# Neural-network predictions for materials that may not exist

With ML-r²SCAN, we obtain for the (100) face of monoclinic CaAl<sub>2</sub>F<sub>8</sub> (calcium aluminum fluoride) in P2<sub>1</sub>/m (from the bulk band edges) an ionization energy of 9.94 eV.
With ML-r2SCAN+U, we obtain for the (010) surface of Li5Ni4MnO10 in P-1 (from the bulk band edges) an ionization energy of 5.13 eV.
With ML-HSE, we obtain for the monoclinic InCdICl<sub>2</sub>(11-1) surface in P2<sub>1</sub>/m (from the bulk band edges) an ionization energy of 6.41 eV.
With ML-r²SCAN, we obtain for the orthorhombic ordered Ba<sub>0.5</sub>Sr<sub>0.5</sub>H<sub>2</sub>(010) surface in Cmcm (from the bulk band edges) an ionization energy of 4.49 eV.
With ML-HSE, we obtain for the rhombohedral CdPF<sub>6</sub>(01-12) surface in R-3 (from the bulk band edges) an ionization energy of 8.31 eV.
With ML-r2SCAN+rVV10, we obtain for the (10-10) face of hexagonal NaBaP (sodium barium phosphide) in P-62m (from the bulk band edges) an ionization energy of 2.37 eV.
Calculations on the hexagonal strontium nickelate(10-10) surface in P6<sub>3</sub>/mmc (from the bulk band edges) with ML-r2SCAN+U yield an ionization energy of 4.73 eV.
Calculations on the orthorhombic LuMg<sub>2</sub>AsSe<sub>5</sub>(310) surface in Cmc2<sub>1</sub> (from the bulk band edges) with ML-r2SCAN+rVV10 yield an ionization energy of 5.50 eV.
Calculations on the tetragonal ordered InAs<sub>0.5</sub>P<sub>0.5</sub>(001) surface in I-42d (from the bulk band edges) with ML-HSE yield an ionization energy of 5.06 eV.
With ML-r2SCAN+rVV10, we obtain for the monoclinic ordered Sr<sub>2.625</sub>Ca<sub>0.375</sub>SbP(310) surface in Cm (from the bulk band edges) an ionization energy of 3.31 eV.
With ML-HSE, we obtain for the (010) surface of Tm(SeO3)F in Pnma (from the bulk band edges) (remark: 4f levels left out) an ionization energy of 8.39 eV.
With ML-HSE, we obtain for the monoclinic PaLaCaSrO<sub>6</sub>(001) surface in Pc (from the bulk band edges) an ionization energy of 5.19 eV.
With ML-r²SCAN, we obtain for the orthorhombic ZnTlP<sub>3</sub>O<sub>9</sub>(010) surface in Pbcm (from the bulk band edges) an ionization energy of 7.75 eV.
Calculations on the (20-1) face of monoclinic BaSr<sub>5</sub>Te<sub>6</sub> (barium strontium telluride) in C2/m (from the bulk band edges) with ML-r2SCAN+rVV10 yield an ionization energy of 4.54 eV.
Calculations on the (112) surface of Cs2AlHF4 in P4/mmm (from the bulk band edges) with ML-r²SCAN yield an ionization energy of 5.22 eV.
Calculations on the (001) face of triclinic Sr<sub>2</sub>Cu<sub>2</sub>CoF<sub>12</sub> (strontium copper cobalt fluoride) in P-1 (from the bulk band edges) with ML-HSE yield an ionization energy of 8.74 eV.
Calculations on the tetragonal ordered AgIn<sub>0.5</sub>Al<sub>0.5</sub>Te<sub>2</sub>(112) surface in I-4 (from the bulk band edges) with ML-r²SCAN yield an ionization energy of 5.32 eV.
With ML-HSE, we obtain for the monoclinic Pa<sub>2</sub>GeO<sub>6</sub>(010) surface in Cc (from the bulk band edges) an ionization energy of 6.35 eV.
Calculations on the (21-30) face of hexagonal Ca<sub>2</sub>Lu<sub>2</sub>SnS<sub>7</sub> (calcium lutetium tin sulfide) in P6<sub>3</sub>/mmc (from the bulk band edges) with ML-HSE yield an ionization energy of 5.94 eV.
With ML-r²SCAN, we obtain for the triclinic NbCuO<sub>3</sub>F(100) surface in P-1 (from the bulk band edges) an ionization energy of 7.48 eV.
With ML-HSE, we obtain for the cubic indium phosphide(110) surface in F-43m (from the bulk band edges) an ionization energy of 5.57 eV.
With ML-r²SCAN, we obtain for the (10-1) surface of Pb2LaTaO6 in P21/c (from the bulk band edges) an ionization energy of 5.30 eV.
Calculations on the (100) face of tetragonal BaZn<sub>4</sub>Cu<sub>2</sub>Se<sub>4</sub> (barium zinc copper selenide) in P4/ncc (from the bulk band edges) with ML-HSE yield an ionization energy of 4.49 eV.
With ML-r²SCAN, we obtain for the (10-2) surface of Nd2Si2O7 in P21/c (from the bulk band edges) (remark: 4f levels left out) an ionization energy of 5.18 eV.
With ML-r²SCAN, we obtain for the double perovskite YbSr<sub>2</sub>SbO<sub>6</sub>(010) surface (from the bulk band edges) an ionization energy of 5.98 eV.
With ML-HSE, we obtain for the orthorhombic Mg<sub>5</sub>PN<sub>5</sub>(110) surface in Cmc2<sub>1</sub> (from the bulk band edges) an ionization energy of 4.47 eV.
Calculations on the (110) face of orthorhombic CaV<sub>2</sub>O<sub>4</sub> (calcium vanadium oxide) in C222<sub>1</sub> (from the bulk band edges) with ML-r2SCAN+U yield an ionization energy of 3.78 eV.
With ML-r2SCAN+rVV10, we obtain for the (001) surface of Rb2PbS3 in C2/m (from the bulk band edges) an ionization energy of 4.69 eV.
With ML-HSE, we obtain for the triclinic barium hexatitanate(111) surface in P-1 (from the bulk band edges) an ionization energy of 7.94 eV.
Calculations on the (010) surface of MgZnTe2 in Pmn21 (from the bulk band edges) with ML-HSE yield an ionization energy of 6.02 eV.
With ML-HSE, we obtain for the (100) face of orthorhombic SrGa<sub>4</sub>O<sub>7</sub> (strontium gallium oxide) in Pmn2<sub>1</sub> (from the bulk band edges) an ionization energy of 7.39 eV.
Calculations on the (210) face of orthorhombic AgLuF<sub>4</sub> (silver lutetium fluoride) in Pnma (from the bulk band edges) with ML-HSE yield an ionization energy of 7.71 eV.